# Estimates from a network trained on simulations for known or invented materials (not first-principles results)

V14Fe2SiW6(112) surface (P4/mmm, #123) by ML-DFT-r2SCAN -> E_vac − EF 4.09 eV
MgNi3O4 (P4/mmm, #123) by ML-DFT-HSE06 -> estimated energy band gap 4.51 eV
Pd6Zn7(11-26) surface (R-3m, #166) by ML-DFT-r2SCAN -> E_surf 1.39 J m-2
a-Se66Sb21Si13 by ML-r2SCAN+D3 (remark: a learned potential made the glass) -> estimated band gap Eg excluding band-tail states 1.72 eV